Machine-learning estimates, not calculations

| Compound | Theory | Work of separation [J/m²] |
|---|---|---|
| Pm$\bar{3}$m YPt$_{3}$(110) on an I4/mcm V$_{5}$Si$_{3}$(110) substrate | ML-r2SCAN+rVV10 | 4.94 |